Formula; Space group; Case; Theory; Formation energy of a pair of neighbouring anti-site defects [eV]
CePdZn; P-62m; paired Zn-on-Pd and Pd-on-Zn antisites, charge: 0; ML-DFT-r2SCAN; 0.63
AlTaO4; C2/m; paired Al-on-Ta and Ta-on-Al antisites, charge: 0; ML-DFT-r2SCAN; 2.00
Mg2VO3(PO4); Cm; paired Mg-on-V and V-on-Mg antisites, charge: 0; ML-DFT-r2SCAN; 4.35
CsTa2Se4; Pmmn; paired Se-on-Ta and Ta-on-Se antisites, charge: 0; ML-r2SCAN+rVV10; 5.48
Ca3Ga4; Cmcm; Ga and Ca on each other's sites, charge: 0; ML-DFT-r2SCAN; 2.28
Ag2TiIr5Pd2; P4/mbm; Ag and Ti on each other's sites, charge: 0; ML-DFT-r2SCAN; 0.18
TlYGeS4; P2_1/m; paired Ge-on-Y and Y-on-Ge antisites, charge: 0; ML-r2SCAN+rVV10; 2.17
Co3Al; P-6m2; Co and Al on each other's sites, charge: 0; ML-DFT-r2SCAN; 0.01
Ba2RaO3; Pc; Ba and O on each other's sites, charge: 0; ML-DFT-r2SCAN; 7.54
VCrBi; Pnma; paired Cr-on-V and V-on-Cr antisites, charge: 0; ML-DFT-r2SCAN; 0.48
AgGaSe2; I-42d; paired Ag-on-Ga and Ga-on-Ag antisites, charge: 0; ML-r2SCAN+rVV10; 1.47
KAsS; Pnma; paired As-on-S and S-on-As antisites, charge: 0; ML-DFT-r2SCAN; 1.96
La3TaO7; Cmcm; La and Ta on each other's sites, charge: 0; ML-DFT-r2SCAN; 2.35
HfCl; Pm-3m; Cl and Hf on each other's sites, charge: 0; ML-DFT-r2SCAN; 2.99
Sc13GaGe6C3; Pm; paired Ga-on-Sc and Sc-on-Ga antisites, charge: 0; ML-DFT-r2SCAN; 3.05
Cs8AlGa7P16; P2_1/c; paired Cs-on-Ga and Ga-on-Cs antisites, charge: 0; ML-r2SCAN+rVV10; 3.27
GaAl3O6; Pna2_1; paired Ga-on-Al and Al-on-Ga antisites, charge: 0; ML-DFT-r2SCAN; -0.01
MgNi2; Fd-3m; paired Mg-on-Ni and Ni-on-Mg antisites, charge: 0; ML-DFT-r2SCAN; 1.45
Nb5As4Si4; I4/m; As and Si on each other's sites, charge: 0; ML-DFT-r2SCAN; 0.88
BaAgAs; P63/mmc; Ag and As on each other's sites, charge: 0; ML-r2SCAN+rVV10; 2.24
AlV7Ni7; Pmma; paired Ni-on-V and V-on-Ni antisites, charge: 0; ML-DFT-r2SCAN; 0.16
Pt2Zn; Pnma; paired Zn-on-Pt and Pt-on-Zn antisites, charge: 0; ML-DFT-r2SCAN; 0.79
NbV5Zn2S5O9; C2; paired Nb-on-V and V-on-Nb antisites, charge: 0; ML-r2SCAN+U; 0.03
SnAs2; Pbam; As and Sn on each other's sites, charge: 0; ML-r2SCAN+rVV10; 0.69